Surrogate-model predictions (not first-principles results):

## SrIr<sub>3</sub>GaAl<sub>2</sub>(001) surface in P4/nmm
ML-r²SCAN+rVV10 results
electron work function: 2.48 eV

## RbIr4Si2 in R-3m, (0001) surface
ML-r²SCAN+rVV10 results
electron work function: 1.82 eV

## ScTiB<sub>4</sub>(10-13) surface in P6/mmm
ML-DFT (r2SCAN) results
electron work function: 3.79 eV

## Ta17Ti7Au in Amm2, (102) surface
ML-r²SCAN+rVV10 results
electron work function: 4.00 eV